Machine-learning estimates, not calculations

crystal; method; remark; work of separation [J m-2]
P63/mmc Nb2AlC(0001) grown on R-3m Bi4Se3(0001); ML-r2SCAN+rVV10; -; 2.92
P6/mmm hafnium diboride (10-11) grown on Fm-3m terbium monotelluride (100); ML-r2SCAN+rVV10; -; 1.53
Pm-3m TiRu(110) grown on R3c BiAlO3(11-20); ML-r2SCAN+rVV10; this method failed a lab check: work of separation; 3.73
Fm-3m niobium carbide (100) grown on I4/mcm Ir3Si(001); ML-r2SCAN+rVV10; -; 4